Estimated by a model fitted to DFT

Q: What does ML-predicted HSE06 give for a vacancy on the In sublattice neighboring a C-on-O substitution in bixbyite In2O3 (Ia-3, no. 206)?
A: The binding energy of the complex ((C(O)-V(In))^{•••} from C(O)^{••••} + V(In)′, energy cost of separating the pair) is 6.34 eV.

Q: What does ML-HSE06 give for Na in an interstitial position neighboring a Be-on-Cd substitution in CdTe?
A: The binding energy of the complex (neutral pair from neutral constituents, energy cost of separating the pair) is 0 eV.

Task: estimate the estimated HSE06 result for F in an interstitial position neighboring a Si-on-C antisite defect in 3C-SiC (F-43m, no. 216).
Answer: binding energy of the complex ((Si(C)-F(i))^{•••} from Si(C)^{•} + F(i)^{•} + h⁺, energy cost of separating the pair) 2.12 eV

Task: estimate the ML-predicted HSE06 result for a vacancy on the Sn sublattice neighboring a Zr-on-Sn substitution in rutile SnO2 (P42/mnm, no. 136).
Answer: binding energy of the complex (E_F = E_v + E_g/2, energy cost of separating the pair) 1.12 eV

Task: estimate the ML-HSE06 result for H in an interstitial position neighboring a Mn-on-Zr substitution in monoclinic ZrO2.
Answer: binding energy of the complex ((Mn(Zr)-H(i))^{•} from Mn(Zr)^{×} + H(i)^{•}, energy cost of separating the pair) 0.2 eV

Q: What does estimated HSE06 give for Cu in an interstitial position neighboring an Ag-on-Al substitution in sapphire (Al2O3)?
A: The binding energy of the complex ((Ag(Al)-Cu(i))^{•} from Ag(Al)′ + Cu(i)^{••}, energy cost of separating the pair) is 1.77 eV.

Task: estimate the surrogate HSE06 result for a Sn-on-Ga substitution neighboring a Cl-on-As substitution in GaAs.
Answer: binding energy of the complex ((Cl(As)-Sn(Ga))′ from Cl(As)^{×} + Sn(Ga)^{•} + 2 e⁻, energy cost of separating the pair) 0.69 eV

Q: What does estimated HSE06 give for a Zn-on-B substitution neighboring a Sn-on-B substitution in c-BN?
A: The binding energy of the complex (n-type limit, E_F = E_c, energy cost of separating the pair) is -0.16 eV.

Q: What does surrogate HSE06 give for a K-on-Ga substitution neighboring a Be-on-Ga substitution in GaN?
A: The binding energy of the complex (neutral pair from neutral constituents, energy cost of separating the pair) is 1.58 eV.

Q: What does surrogate HSE06 give for N in an interstitial position neighboring an As-on-Sn substitution in α-SnO?
A: The binding energy of the complex (neutral pair from neutral constituents, energy cost of separating the pair) is 1.34 eV.

Task: estimate the ML-HSE06 result for Fe in an interstitial position neighboring a B-on-La substitution in rhombohedral LaAlO3.
Answer: binding energy of the complex (p-type limit, E_F = E_v, energy cost of separating the pair) 0.89 eV

Q: What does estimated HSE06 give for a Se-on-P substitution neighboring a S-on-P substitution in GaP?
A: The binding energy of the complex ((S(P)-Se(P))^{••} from S(P)^{•} + Se(P)^{•}, energy cost of separating the pair) is -0.34 eV.

Q: What does ML-HSE06 give for interstitial Sc neighboring a Li-on-Sc substitution in C-type Sc2O3?
A: The binding energy of the complex (neutral pair from neutral constituents, energy cost of separating the pair) is 9.77 eV.

Task: estimate the ML-predicted HSE06 result for interstitial Cu next to interstitial Fe in cubic BAs (F-43m).
Answer: binding energy of the complex (E_F = E_v + E_g/2, energy cost of separating the pair) 0.44 eV

Q: What does surrogate HSE06 give for interstitial O neighboring Li in an interstitial position in α-quartz SiO2 (P3221, no. 154)?
A: The binding energy of the complex (neutral pair from neutral constituents, energy cost of separating the pair) is 4.97 eV.

Task: estimate the estimated HSE06 result for Ni in an interstitial position neighboring a Fe-on-Zn substitution in ZnO.
Answer: binding energy of the complex ((Fe(Zn)-Ni(i))^{×} from Fe(Zn)^{×} + Ni(i)^{×}, energy cost of separating the pair) 0.37 eV

Task: estimate the surrogate HSE06 result for a vacancy on the O sublattice neighboring a Ge-on-Ti substitution in rutile TiO2.
Answer: binding energy of the complex (neutral pair from neutral constituents, energy cost of separating the pair) -0.15 eV

Q: What does estimated HSE06 give for Co in an interstitial position neighboring a C-on-O substitution in monoclinic HfO2?
A: The binding energy of the complex (neutral pair from neutral constituents, energy cost of separating the pair) is 3.17 eV.

Q: What does surrogate HSE06 give for K in an interstitial position neighboring a Hf-on-Al substitution in AlAs?
A: The binding energy of the complex ((Hf(Al)-K(i))^{••} from Hf(Al)^{•} + K(i)^{•}, energy cost of separating the pair) is -0.2 eV.

Q: What does ML-estimated HSE06 give for C on Si's site next to interstitial Mn in β-Si3N4 (P63/m)?
A: The binding energy of the complex ((C(Si)-Mn(i))′′′ from C(Si)′′ + Mn(i)′, energy cost of separating the pair) is 2.95 eV.

Q: What does ML-predicted HSE06 give for a Na-on-Ga substitution neighboring a Mo-on-Ga substitution in monoclinic Ga2O3?
A: The binding energy of the complex ((Mo(Ga)-Na(Ga))^{•} from Mo(Ga)^{••} + Na(Ga)′, energy cost of separating the pair) is 2.25 eV.

Task: estimate the estimated HSE06 result for a Sb-on-Si substitution neighboring a Be-on-Ge substitution in zinc-blende Si0.5Ge0.5 (F-43m, no. 216) (chemically ordered alloy).
Answer: binding energy of the complex ((Be(Ge)-Sb(Si))′ from Be(Ge)′′ + Sb(Si)^{•}, energy cost of separating the pair) 1.02 eV

Task: estimate the estimated HSE06 result for Fe in an interstitial position neighboring a vacancy in Si.
Answer: binding energy of the complex (neutral pair from neutral constituents, energy cost of separating the pair) 2.13 eV

Q: What does ML-HSE06 give for Hf on C's site next to Si on C's site in C (Fd-3m)?
A: The binding energy of the complex ((Hf(C)-Si(C))′′ from Hf(C)^{×} + Si(C)^{×} + 2 e⁻, energy cost of separating the pair) is -2.34 eV.

Task: estimate the estimated HSE06 result for a Mg-on-In substitution neighboring an Ag-on-In substitution in InGaZnO4 (P2/m, no. 10) (chemically ordered alloy).
Answer: binding energy of the complex (neutral pair from neutral constituents, energy cost of separating the pair) 0.54 eV

Q: What does ML-estimated HSE06 give for a Zn-on-Zr substitution neighboring a Li-on-Zr substitution in ordered Hf0.5Zr0.5O2 (Pc, no. 7) (chemically ordered alloy)?
A: The binding energy of the complex (neutral pair from neutral constituents, energy cost of separating the pair) is 1.29 eV.

Q: What does surrogate HSE06 give for an Al-on-Zn substitution neighboring an Ag-on-Zn substitution in ZnSe?
A: The binding energy of the complex (neutral pair from neutral constituents, energy cost of separating the pair) is 2.46 eV.

Task: estimate the ML-predicted HSE06 result for Cr in an interstitial position neighboring a vacancy on the N sublattice in AlN.
Answer: binding energy of the complex ((V(N)-Cr(i))^{•} from V(N)^{•} + Cr(i)^{×}, energy cost of separating the pair) 2.14 eV

Q: What does estimated HSE06 give for a Mn-on-Mg substitution neighboring a F-on-O substitution in MgO?
A: The binding energy of the complex (neutral pair from neutral constituents, energy cost of separating the pair) is 1.63 eV.

Q: What does estimated HSE06 give for a Re-on-Mo substitution neighboring a Mg-on-Mo substitution in 2H-MoS2?
A: The binding energy of the complex ((Mg(Mo)-Re(Mo))^{×} from Mg(Mo)′ + Re(Mo)^{•}, energy cost of separating the pair) is 0.64 eV.

Task: estimate the surrogate HSE06 result for Li in an interstitial position neighboring C in an interstitial position in Ge.
Answer: binding energy of the complex ((C(i)-Li(i))^{•} from C(i)^{×} + Li(i)^{•}, energy cost of separating the pair) 0.65 eV

Q: What does surrogate HSE06 give for a Ni-on-Cu substitution neighboring a Mo-on-Cu substitution in Cu2O (Pn-3m, no. 224)?
A: The binding energy of the complex ((Mo(Cu)-Ni(Cu))^{×} from Mo(Cu)^{×} + Ni(Cu)^{×}, energy cost of separating the pair) is 0.4 eV.